According to ML-r2SCAN+rVV10 with HSE06 band edges, monolayer SnS on Cr(110) (remark: this method failed a lab check) has a barrier height Φ_Bn of 0.96 eV.
According to ML-r2SCAN+rVV10 with HSE06 band edges, monolayer WSi₂N₄ contacted by NbN(100) (remark: this method failed a lab check) has a barrier height Φ_Bn of 0.07 eV.
According to ML-r2SCAN+rVV10 with HSE06 band edges, monolayer BiOBr contacted by Ru(101̄1) (remark: this method failed a lab check) has a barrier height Φ_Bn of -0.49 eV.
At the ML-r2SCAN+rVV10 with HSE06 band edges level, monolayer ZrSe₃ contacted by TaC(100) (remark: this method failed a lab check) shows a barrier height Φ_Bn of 0.37 eV.
At the ML-r2SCAN+rVV10 with HSE06 band edges level, monolayer α-In₂Se₃ (tetrahedral In down) contacted by RuO₂(110) (remark: this method failed a lab check) shows a barrier height Φ_Bn of 0.96 eV.
According to ML-r2SCAN+rVV10 with HSE06 band edges, monolayer WSi₂N₄ contacted by Nb(110) (remark: this method failed a lab check) has a barrier height Φ_Bn of 0.53 eV.
At the ML-r2SCAN+rVV10 with HSE06 band edges level, monolayer WSe₂ contacted by CoSi₂(111) (remark: this method failed a lab check) shows a barrier height Φ_Bn of 1.49 eV.
According to ML-r2SCAN+rVV10 with HSE06 band edges, monolayer PtTe₂ contacted by In(101) (remark: this method failed a lab check) has a barrier height Φ_Bn of 0.60 eV.
According to ML-r2SCAN+rVV10 with HSE06 band edges, monolayer GeS contacted by PdTe₂ (remark: this method failed a lab check) has a barrier height Φ_Bn of 1.44 eV.
According to ML-r2SCAN+rVV10 with HSE06 band edges, monolayer MoSi2N4 on CoSi2(111) (remark: this method failed a lab check) has a barrier height Φ_Bn of 1.29 eV.
According to ML-r2SCAN+rVV10 with HSE06 band edges, monolayer Bi₂Te₃ contacted by ZrC(100) (remark: this method failed a lab check) has a barrier height Φ_Bn of -0.75 eV.
According to ML-r2SCAN+rVV10 with HSE06 band edges, monolayer HfS₂ contacted by RuAl(110) (remark: this method failed a lab check) has a barrier height Φ_Bn of 0.46 eV.
At the ML-r2SCAN+rVV10 with HSE06 band edges level, monolayer ZrSe₂ contacted by Ti(0001) (remark: this method failed a lab check) shows a barrier height Φ_Bn of 0.43 eV.
According to ML-r2SCAN+rVV10 with HSE06 band edges, monolayer PdSe₂ contacted by W(111) (remark: this method failed a lab check) has a barrier height Φ_Bn of 1.33 eV.
At the ML-r2SCAN+rVV10 with HSE06 band edges level, monolayer MoS₂ contacted by Ga(010) (remark: this method failed a lab check) shows a barrier height Φ_Bn of 0.53 eV.
At the ML-r2SCAN+rVV10 with HSE06 band edges level, monolayer MoSe2 on Mo(110) (remark: this method failed a lab check) shows a barrier height Φ_Bn of 0.76 eV.
According to ML-r2SCAN+rVV10 with HSE06 band edges, monolayer WSSe (S side down) contacted by TiN(110) (remark: this method failed a lab check) has a barrier height Φ_Bn of 0.30 eV.
According to ML-r2SCAN+rVV10 with HSE06 band edges, monolayer PdS₂ contacted by HfTe₂ (remark: this method failed a lab check) has a barrier height Φ_Bn of 0.87 eV.
According to ML-r2SCAN+rVV10 with HSE06 band edges, monolayer PtTe₂ contacted by Ni(111) (remark: this method failed a lab check) has a barrier height Φ_Bn of 1.00 eV.
According to ML-r2SCAN+rVV10 with HSE06 band edges, monolayer PtTe₂ contacted by PdBi₂ (remark: this method failed a lab check) has a barrier height Φ_Bn of 0.54 eV.
According to ML-r2SCAN+rVV10 with HSE06 band edges, monolayer Bi₂Te₃ contacted by Bi(0001) (remark: this method failed a lab check) has a barrier height Φ_Bn of -0.73 eV.
At the ML-r2SCAN+rVV10 with HSE06 band edges level, monolayer GaSe contacted by Ti₃C₂Cl₂ (remark: this method failed a lab check) shows a barrier height Φ_Bn of 1.24 eV.
At the ML-r2SCAN+rVV10 with HSE06 band edges level, monolayer PtS₂ contacted by Td-MoTe₂ (remark: this method failed a lab check) shows a barrier height Φ_Bn of 0.71 eV.